All results below come from a machine-learned surrogate that estimates what the named method would give; none is a calculation or measurement. Some random noise has been added.

The short answer is that the ML-estimated HSE06 pairwise binding energy for ZrSiO4 containing the Zn_Si substitutional defect and a single W interstitial as nearest neighbours (remark: all defects neutral) is about 7.34 eV.
Q: What is the ML-estimated r2SCAN dopant segregation energy (positive if the dopant prefers the semiconductor interior to every interface site) for the Al_Si substitutional defect at the V3Si/SiGe(110) interface (remark: an idealized interface)? A: -0.7 eV.
For a film of Au(001) on CrB-type VB(111) with H at a coverage of 1.17 ML at the interface (remark: this method has passed no lab check, and failed one on pairs that react), we find the ML-estimated r2SCAN+rVV10 film-substrate work of separation (including relaxation, with the impurity remaining on the surface where it is more stable) to be 1.4 J/m².
In ML-estimated HSE06, the binding energy (cost of moving the two defects far apart, all species neutral) associated with a complex of the F-on-O substitution and one Zr atom in place of a host Ce atom at nearest-neighbour separation in CeO2 (Fm-3m) is about 1.22 eV.
In this work, the incremental binding energy (separate cluster and interstitial minus the combined complex, all neutral) for a vacancy decorated with two As on adjacent substitutional sites in Ge after capturing interstitial Co at the ML-estimated HSE06 level is about 3.4 eV.
Q: What is the ML-estimated HSE06 neutral binding energy (referenced to the two isolated neutral defects, positive if pairing is favoured) for monolayer WSe2 containing an adsorbed Ti atom and Mo substituting for W as nearest neighbours? A: about 1.7 eV.
Using ML-estimated r2SCAN, we find that the segregation energy (final minus initial energy as the dopant leaves the semiconductor interior for the best interface site) for amorphous Al0.6Si0.4O1.7 on Si(001) with the Se-on-Si substitution at the interface (remark: an idealized interface; a learned potential made the glass) is -1.3 eV.
For the Al3Sc(111)-on-SiO2(001) (α-cristobalite structure) interface carrying 6.3 B atoms per square nanometre (remark: not checked against measurements), we find the ML-estimated r2SCAN relaxed adhesion energy (work per area to split the interface, minimized over which surface keeps the impurity) to be 1.3 J/m².
The ML-estimated HSE06 number for the binding energy (separated minus paired, all defects neutral) of SiC (F-43m) with a vacancy on the C sublattice sitting right next to As substituting for C is about 1.7 eV.
Our ML-estimated HSE06 estimate of the binding energy (drop in energy from two distant neutral defects to one neutral pair) for the S interstitial directly beside Fe substituting for Sn in SnO is 1.5 eV.
We consider a pair of adjacent defects in Sc2O3 (Ia-3) comprising an extra Cl atom between lattice sites and Al occupying one Sc site, for which the ML-estimated HSE06 neutral-state binding energy is about 1.2 eV.
